Values estimated by a neural network for possibly hypothetical materials (not calculations).

ML-r2SCAN+rVV10 with HSE06 band edges predicts that cubic NbN (100) on cubic RuSi (100) (remark: this method failed a lab check) has an electron barrier of 0.4 eV. ML-r2SCAN gives Ge2V2O7 (space group P-1) a hole mass of 15 m_e. ML-r2SCAN gives the Cu(In) alloy at 450 K a free energy of segregation to grain boundaries of -0.6 eV. ML-HSE06 + SOC predicts that the InxAl1−xSb (x = 0.125)/InP1−xSbx (x = 0.25) heterojunction on GaSb(001) (remark: this method failed a lab check) has an electron barrier from the first layer into the second of -1.0 eV. ML-r2SCAN gives the (0 0 1) surface of VP2O7 (space group P212121) (from the bulk band edges) an ionization energy of 8.5 eV. ML-r2SCAN with HSE06 band edges gives N on S's site in Ce3ZnAlS7 (space group P63) (remark: further charges may be stable) a transition level above valence band (0/-1) of 1.1 eV. ML-r2SCAN, quasi-harmonic to first order predicts that ordered Mg2Ge0.5Si0.5 (space group R-3m) has a mean linear thermal expansion at 300 K by r2SCAN of 15 10⁻⁶/K. ML-r2SCAN gives the (2 0 -1) surface of SrLa4Al2GeBi (space group C2/m) a surface energy of 0.7 J/m2. ML-r2SCAN gives a neutral O vacancy in Ti2SiGe3O12 (space group P3) (O-rich) a defect formation energy of 3.2 eV. ML-HSE06 gives CaMgTeSe (space group Cc) a predicted band gap of 3.3 eV. ML-r2SCAN predicts that a film of Zr3Mn on a-Al2O3 (remark: a learned potential made the glass; this method failed a lab check) has an effective work function of 3.6 eV. ML-r2SCAN gives the (3 3 1) surface of ZrFe4B (space group F-43m) a surface energy of 2.5 J/m2. ML-r2SCAN gives Ta4BC2 (space group P-1) a plasma frequency of 3.7 eV. ML-r2SCAN predicts that Zr2Be4Cu4AgIr2 (space group Amm2) has a plasma frequency of 3.6 eV. ML-r2SCAN+rVV10 with HSE06 band edges predicts that Fm-3m Fe3Si(111) on P21/m V2O5(001) (remark: this method failed a lab check) has an electron barrier of 0.3 eV. ML-r2SCAN gives the (1 1 0) surface of NaPbF5 (space group C2/c) (from the bulk band edges) an ionization energy of 10.1 eV. ML-r2SCAN predicts that a neutral radium vacancy (VRa) in RaSrMgP2 (space group Cmc21) (Ra-rich) has a defect formation energy of 4.5 eV. ML-r2SCAN with HSE06's shift predicts that amorphous Se52As13Te35 (remark: a learned potential made the glass; this method failed a lab check) has a predicted Tauc gap of 0.9 eV. an ML model of the study of adsorption in HSE06+D4 (starting from r2SCAN's structures) predicts that the (1 1 3) surface of CaCu3O4 (space group P4/mmm) has an adsorption energy of F by HSE06+D4 of -0.1 eV. ML-r2SCAN predicts that paired Cu-on-Ba and Ba-on-Cu antisites in LaCuBa (space group P-62m) (charge: 0) has an energy to exchange two nearby atoms of 1.9 eV. ML-r2SCAN+rVV10 with HSE06 band edges gives monolayer WSSe (Se side down) on Ag(100) (remark: this method failed a lab check) an electron barrier of 0.8 eV. ML-r2SCAN predicts that P in Mo at 650 K has a free energy of segregation to grain boundaries of -1.8 eV. ML-r2SCAN+D3 gives melt-quenched amorphous As82Si18 (remark: a learned potential made the glass) a predicted gap without tail states of 1.5 eV. ML-r2SCAN gives the Al(I) alloy at 750 K a free energy of segregation to grain boundaries of -1.8 eV. ML-r2SCAN+rVV10 predicts that the orthorhombic Ni2Si (001)/cubic CuI (110) interface (remark: this method failed a lab check) has a work of separation of 1.2 J/m². ML-r2SCAN gives GaSb (110) covered by Pd2B an interface energy of 0.1 J/m². ML-r2SCAN gives Cu3V2 (space group P-3m1) an energy of formation of 0.1 eV/atom. ML-r2SCAN+rVV10 with HSE06 band edges gives cubic TiW (111) [bcc (111)] on post-perovskite CaPtO3 (110) (remark: this method failed a lab check) an electron barrier of 1.9 eV. ML-r2SCAN+rVV10 gives Li2MgZrO4 (space group Imm2) an energy of formation of -3.0 eV/atom. ML-r2SCAN predicts that amorphous Ta92Hf4La4 oxide (remark: a learned potential made the glass) has a static dielectric constant of 19. ML-r2SCAN+rVV10 with HSE06 band edges gives orthorhombic perovskite BaTiO3 (100) grown on orthorhombic SrCaSn (001) a valence offset (film less substrate) of -3.5 eV. ML-HSE06 + SOC predicts that the HgxMg1−xS (x = 0.25)/In0.4375Al0.5625As0.875P0.125 heterojunction on GaAs0.375Sb0.625(001) (remark: this method failed a lab check) has an electron barrier from the first layer into the second of 0.3 eV.